Estimated by a model fitted to DFT

film of NbN(100) (Fm-3m) on CaAg(001) (Cmcm)
functional: ML-r2SCAN+rVV10
W<sub>sep</sub>: 1.32 J/m2

Ba(110) on InTaO4(−111) (wolframite structure)
functional: ML-r2SCAN+rVV10
remark: this method failed a lab check: a work of adhesion's change between two substrates
W<sub>sep</sub>: 2.38 J/m2

film of MoO<sub>2</sub>(010) (P2<sub>1</sub>/c) on Pt<sub>3</sub>Ge(101) (I4/mcm)
functional: ML-r2SCAN+rVV10
W<sub>sep</sub>: 1.62 J/m2

hexagonal magnesium diboride (101̄1)/rhombohedral lithium cobalt oxide (0001) stack
functional: ML-r2SCAN+rVV10
remark: this method failed a lab check: work of separation
W<sub>sep</sub>: 0.68 J/m2